1. amorphous Ta25Sb30Se45: ML-r2SCAN+rVV10 (remark: a learned potential made the glass) formation energy -0.42 eV per atom